Estimated by a model fitted to DFT

We ran ML-estimated r2SCAN+rVV10 on BiI3(0001) deposited on Bi2Se3(0001) and found that its work of separation per unit area is 0.25 J/m^2.
When TaS3(10-2) deposited on Rh2P(111) is calculated with ML-estimated r2SCAN+rVV10, the work of separation per unit area is 1.13 J/m^2.
When K3Sb(10-10) deposited on Ac2O3(0001) is calculated with ML-estimated r2SCAN+rVV10, the work of separation per unit area is 0.35 J/m^2.
We ran ML-estimated r2SCAN+rVV10 on Nb2B3(010) deposited on Ta2N(10-10) and found that its work of separation per unit area is 3.99 J/m^2.
When Ibam Ba2ZnBi2(011) on R-3m KNdS2(0001) is calculated with ML-estimated r2SCAN+rVV10, the work of separation per unit area is 0.42 J/m^2.
When NbSi2(0001) deposited on PdCoO2(0001) is calculated with ML-estimated r2SCAN+rVV10, the work of separation per unit area is 5.64 J/m^2.
We ran ML-estimated r2SCAN+rVV10 on Ta(110) on pseudobrookite-structured Ta3N5(011) (remark: this method failed its lab check) and found that its interface separation energy is 2.94 J/m^2.
We ran ML-estimated r2SCAN+rVV10 on Al(111) on YVO4(110) (zircon structure) (remark: this method failed a lab check: a work of adhesion's change between two substrates) and found that its interface separation energy is 0.81 J/m^2.
We ran ML-estimated r2SCAN+rVV10 on CuPd(110) on Ta-terminated CuAl2-structured Ta2B(001) (remark: this method has passed no lab check, and failed one on pairs that react) and found that its interface separation energy is 4.68 J/m^2.
We ran ML-estimated r2SCAN+rVV10 on Ti2Se(010) deposited on VN(100) and found that its work of separation per unit area is 2.24 J/m^2.
When R-3m MoB2(10-11) on R-3m KBiS2(11-20) is calculated with ML-estimated r2SCAN+rVV10 (remark: this method failed a lab check: work of separation), the work of separation per unit area is 1.72 J/m^2.
We ran ML-estimated r2SCAN+rVV10 on RhTe(10-10) deposited on PtGe(101) and found that its work of separation per unit area is 1.45 J/m^2.
We ran ML-estimated r2SCAN+rVV10 on BeO(0001)B deposited on TcP3(100) and found that its work of separation per unit area is 0.67 J/m^2.
When CaCrO4(110) deposited on TcP3(100) is calculated with ML-estimated r2SCAN+rVV10, the work of separation per unit area is 1.06 J/m^2.
We ran ML-estimated r2SCAN+rVV10 on MgPd(100) deposited on bcc W(111) and found that its work of separation per unit area is 4.04 J/m^2.
We ran ML-estimated r2SCAN+rVV10 on TaP(103) deposited on Ir2P(111) and found that its work of separation per unit area is 3.25 J/m^2.
When P-3m1 PtTe2(0001) on Fm-3m Li3Sb(111) is calculated with ML-estimated r2SCAN+rVV10 (remark: this method failed a lab check: work of separation), the work of separation per unit area is 0.61 J/m^2.
We ran ML-estimated r2SCAN+rVV10 on Ta2GaC(0001) deposited on Li2S(110) (remark: this method failed a lab check: work of separation) and found that its work of separation per unit area is 1.53 J/m^2.
When P21/c Pt5Se4(001) on F-43m CdS(110) is calculated with ML-estimated r2SCAN+rVV10 (remark: this method failed a lab check: work of separation), the work of separation per unit area is 0.58 J/m^2.
We ran ML-estimated r2SCAN+rVV10 on Sc2C(0001) deposited on Ta3B2(110) and found that its work of separation per unit area is 3.75 J/m^2.
We ran ML-estimated r2SCAN+rVV10 on SrAg5(0001) deposited on CrSb(0001) and found that its work of separation per unit area is 1.8 J/m^2.
We ran ML-estimated r2SCAN+rVV10 on Mg(0001) on Ta2C(0001) (anti-CdI2 structure) (remark: this method has passed no lab check, and failed one on pairs that react) and found that its interface separation energy is 3.09 J/m^2.
When Fm-3m Mg2Ge(110) on P-4m2 InGaP2(100) [zincblende (110)] is calculated with ML-estimated r2SCAN+rVV10, the work of separation per unit area is 1.04 J/m^2.
We ran ML-estimated r2SCAN+rVV10 on CaSe(100) deposited on AlInP2(001) [zincblende (100)] and found that its work of separation per unit area is 0.86 J/m^2.